These calculated values have been blurred a little, so none is exact.

If approximate r2SCAN meta-GGA is used for vacancy-assisted diffusion of substitutional zirconium on hafnium sites in polar orthorhombic hafnium oxide (No. 29, q=-4) (remark: The r2SCAN search in 96 sites also met a path whose top is at only about 2.3 eV), the resulting migration barrier ΔEm in all three dimensions (upper limit) is 4.5 eV.
The approximate HSE06 hybrid DFT prediction for the change in ΔEv and ΔEc (GaAs − Ge) of the GaAs/Ge(001) heterojunction with S replacing an interfacial Ge atom (sheet concentration of 1.55×10¹⁴ atoms/cm²) is about 0.46 eV.
With approximate r2SCAN meta-GGA, the interface segregation energy with respect to a bulk-like site in Si0.75Ge0.25 for Si0.75Ge0.25 on (001) Si with Bi substitution for either Ge or Si at the interface (sheet concentration of 1.69×10¹⁴ atoms/cm²) (remark: the alloy is an ordered stand-in) is 0.02 eV.
At the approximate HSE06 hybrid DFT level, the migration barrier along [0 1 0] for bromine hopping between interstitial positions in ordered crystalline IGZO (No. 10, q=+1) is 1.36 eV.
Modelling 1L-molybdenum sulfide selenide/1L-PtSTe with approximate r2SCAN+rVV10 with HSE06 band edges, one finds that the CBO (top layer relative to the bottom layer) is 0.2 eV.
Q: What is the approximate r2SCAN meta-GGA ΔG_seg (bulk → GB) for the Ga impurity in W at T = 800 K? A: about -0.8 eV.
For hydrogen hopping between interstitial positions in rutile tin dioxide (No. 136, q=+1), approximate r2SCAN meta-GGA gives the migration barrier ΔEm in all three dimensions (upper limit) as about 1.33 eV.
If approximate r2SCAN meta-GGA is used for carbon hopping between interstitial positions in monoclinic hafnium oxide (No. 14, q=+4), the resulting upper limit of the migration energy within the (1 0 0) plane is 1.33 eV.
We report the approximate r2SCAN with HSE06 band edges p-type Schottky barrier for the N-terminated diamond(100)/tantalum interface (remark: this method failed its lab check) as 1.7 eV.
Evaluating the lowest energy found at a separation of 4.01 Å relative to the nearest-neighbor pair (charge state 0) for the Sb_Ge-Al_Ge complex in diamond-cubic germanium (No. 227) with approximate r2SCAN meta-GGA gives 0.21 eV.
Approximate dielectric-dependent hybrid+SOC puts the VBO (first layer relative to the second layer) for the interface of Na0.5Ag0.5Ta0.5Nb0.5O3 with lanthanum aluminate on a (001) Na0.5Ag0.5Ta0.5Nb0.5O3 substrate at 0.64 eV.
We report the approximate r2SCAN+rVV10 Wad (unrelaxed) for single-layer hafnium disulfide supported on indium(001) as 0.25 J/m^2.
Approximate r2SCAN meta-GGA puts the E_bind (C_O[-2] + F_O[+1] → (C_O-F_O)[-1], energy cost of separating the pair) for the F_O-C_O complex in alpha-alumina (No. 167) (remark: C_O–F_O(-1) has rearranged away from the named sites) at 1.62 eV.
The approximate r2SCAN (Ansatz, on VASP's structure) number for the n-SBH change of sample 14 of the contact of amorphous Ti0.50Si0.50 on silicon with Si replaced by S at plane 2, site 1 (4 Si neighbours) is about -0.01 eV.
